Machine-learning estimates for real and hypothetical materials (not simulated directly)

According to ML-r2SCAN, Gd$_{2}$W$_{4}$O$_{15}$ (space group P2$_{1}$/c) has an electronic dielectric constant of 3.25.
At the ML-r2SCAN+U+rVV10 and HSE06 level, Ni$_{3}$O$_{4}$ (space group Cmmm) shows an electronic dielectric constant of 6.08.
At the ML-r2SCAN level, Li$_{3}$TbTe$_{3}$ (space group R$\bar{3}$) shows an electronic dielectric constant of 5.91.
At the ML-r2SCAN level, CsRb$_{2}$KBr$_{4}$ (space group P2/m) shows a high-frequency dielectric constant ε$_{∞}$ (r2SCAN) of 2.45.